Estimates, from a fitted model

For each compound: ML-estimated bandgap [eV]; ML-estimated modulus of rigidity [GPa]
I4/m Ba2Ni0.94Zn0.06WO6, 3.26 72
SrBa2Si2O7, 6.39 39.2
Li5GaTe4, 2.07 11.5
Mg0.03Mn0.97ReO4, 1.17 61
ReRbSeO3, 2.46 10.2
C2/c Fe3Na2CsC4ClO14, 2.38 27.6
SnIn2Cs2S6, 2.81 11.2
PbK4S3, 2.18 9.0
Dy1.99Er0.01O3, 4.99 66
MnCs4Cl6, 5.41 8.5
P42/mnm Sn0.42Al0.58O2, 4.98 123
CsScS2, 3.18 30.0
PdRb4Sb2Cl12, 1.75 7.7
LaGe3P3, 0.75 37.1
NbCsOBr4, 2.20 7.1
ZnAsS3, 2.44 18.1
Ba3Sn0.97Bi2.03Se8, 0.85 19.9
SnAgNa2S4, 2.20 10.0
Li2.4P0.6S0.5, 2.58 35.4
Al0.7B0.3N, 5.95 147
MgPrTeO, 1.91 35.6
Y3.94Ce0.06AlSbS9, 2.12 30.8
YbSmO3, 4.20 73
R-3m TaIN2, 1.19 37.8
Ga2Na2SiSe6, 2.90 12.4
AgCd0.06Zn0.94GaTe3, 1.31 19.0
SiO1.9Se0.1, 6.73 37.8
Rb2SnI0.68Br5.32, 2.20 6.2
Ge3HgK2Te8, 1.14 9.1
Li2TeAu, 1.45 19.1
Sb2S1.55Se1.45, 1.39 15.3
HoKO2, 5.96 56